| Compound | Theory | Remark | Electron Schottky barrier [eV] |
|---|---|---|---|
| V4As3–gallium nitride (0001) interface | ML-r²SCAN with HSE06 band edges | this method failed a lab check | 0.76 |
| Gd3Si5 on 3C-SiC(110) | ML-r²SCAN with HSE06 band edges | this method failed a lab check; 4f levels left out | 0.53 |